These calculated values have been blurred a little, so none is exact.

Estimated Φ_Bp for the Hf2Si/Si (111) interface, with La segregated at the interface (remark: this method failed its lab check) (approximate r2SCAN with HSE06 band edges): about 0.97 eV.
Within approximate DFT-HSE06, the binding energy (E_F at the CBM, energy released on pairing) for the carbon-fluorine pair (C_O–F_O) in m-hafnium(IV) oxide comes to about 0.85 eV.
For a system consisting of the chlorine-sulfur pair (Cl_O–S_O) in wurtzite zinc monoxide (P6_3mc), the approximate DFT-HSE06 binding energy (neutral pair from neutral constituents, energy released on pairing) is 0.36 eV.
In this work, the metastable (0/1+) defect level above the top of the valence band for the zirconium-oxygen pair (Zr_Hf–O_i) in monoclinic hafnium(IV) oxide at the approximate DFT-r2SCAN level is about 0.02 eV.
For migration of the Nb_Ir–V_Ir pair in fcc iridium (Fm-3m), the solute-vacancy binding energy (positive when binding is favorable) at the approximate DFT-r2SCAN level of theory is about -0.18 eV.
The approximate DFT-HSE06 result for the binding energy (E_F at midgap, energy released on pairing) of the nitrogen-fluorine pair (N_Ge–F_i) in germanium-I is about 1.78 eV.
Question: For the lanthanum-strontium pair (La_Zr–Sr_Zr) in monoclinic zirconium(IV) oxide (P2_1/c) (remark: the host may rearrange around La_Zr–Sr_Zr(0); the host may rearrange around Sr_Zr(0)), what is the binding energy ((La_Zr–Sr_Zr)^× from La_Zr^× + Sr_Zr^×, energy released on pairing) in approximate PBE0? Answer: 0.6 eV.
The short answer is that the approximate DFT-r2SCAN three-dimensional diffusion barrier (upper limit) for In migration by the interstitial mechanism in AlN (P63mc, wurtzite, charge +3) (remark: r2SCAN's barrier changed by +0.38 eV from the smaller supercell to the larger, so it may not be converged in the cell's size; In r2SCAN a form with the displaced host atom further from the guest, or the host further rearranged, lies up to 0.3 eV below the lowest compact form) is about 1.66 eV.
Method: approximate DFT-HSE06; property: (1-/0) defect level above the top of the valence band; structure: the carbon-hafnium pair (C_O–Hf_Si) in alpha-quartz silicon(IV) oxide (P3_221) (remark: C_O–Hf_Si(-1) has rearranged away from the named sites); value: about 4.0 eV.
Turning to hexagonal V2GaC (0001)/tetragonal RbAgO (101) (remark: this method failed a lab check: a barrier's change between two metals on one substrate), the approximate r2SCAN+rVV10 with HSE06 band edges Φ_Bp amounts to 2.16 eV.
In the case of Ge in place of Ga or In at the interface of In0.5Ga0.5P on GaAs(001) (1.56×10¹⁴ per cm²), the dopant energy at the interface relative to that in bulk In0.5Ga0.5P from approximate DFT-HSE06 is -0.1 eV.
Next is the ZrGa2/ZnTe (110) interface (remark: this method failed its lab check), where approximate r2SCAN with HSE06 band edges puts the Φ_Bp at about 1.15 eV.
[approximate r2SCAN+rVV10 with HSE06 band edges] The conduction band step from Mo0.75W0.25Te2 to WSi2N4 for the 2D heterostructure WSi2N4/W0.25Mo0.75Te2 is 0.73 eV.
Approximate DFT-r2SCAN | the gallium-nitrogen pair (Ga_Sn–N_O) in cassiterite (tin(IV) oxide) | metastable (1-/0) defect level above the top of the valence band | about 0.18 eV
Modelling the silicon-strontium pair (Si_Hf–Sr_Hf) in o-hafnium(IV) oxide (Pca2_1) (remark: some electrons of Si_Hf–Sr_Hf(-4) may be the host's own) with approximate DFT-r2SCAN, one finds that the binding energy ((Si_Hf–Sr_Hf)′′′′ from Si_Hf′′ + Sr_Hf′′, energy released on pairing) is 0.18 eV.
Within approximate HSE06 + spin-orbit coupling, the conduction band step from InP to InAs0.3125P0.6875 for the InP/InP0.6875As0.3125 interface, (001) orientation, at the in-plane lattice constant of InP comes to -0.1 eV.
